formula; space group; method; remark; result
MgZnCd8Se5S5; R3m; ML-r²SCAN+rVV10; -; effective mass of electrons 0.152 m₀
hexagonal CaP(10-10) on a cubic CaO(100) substrate; -; ML-r²SCAN+rVV10 with HSE06 band edges; -; valence band offset of CaP with respect to CaO 3.00 eV
Mg3La/ZnTe(001); -; ML-r²SCAN with HSE06 band edges; this method failed a lab check; electron barrier height 0.69 eV
Cr3As2Te5(021) surface; P1; ML-r2SCAN; -; surface energy γ 0.46 J/m^2